Machine-learning estimates for real and hypothetical materials

With ML-r²SCAN+U, we obtain for lanthanum chromite [R-3c, No. 167] (temperature: 300 K) a lattice thermal conductivity without isotope scattering of 4.1 W/(m K).

With ML-r²SCAN, we obtain for zinc orthovanadate [P-1, No. 2] (temperature: 300 K) a lattice thermal conductivity without isotope scattering of 2.19 W/(m K).

With ML-r²SCAN, we obtain for OsTlO3 [P-31c, No. 163] (temperature: 300 K) a lattice thermal conductivity without isotope scattering of 2.55 W/(m K).

Calculations on Rh3BiSe6 [R-3m, No. 166] (temperature: 300) with ML-r²SCAN+rVV10 yield a directionally averaged lattice thermal conductivity κl at 300 K for a monoisotopic composition (Peierls–Boltzmann equation, r2SCAN) of 4.5 W/(m K).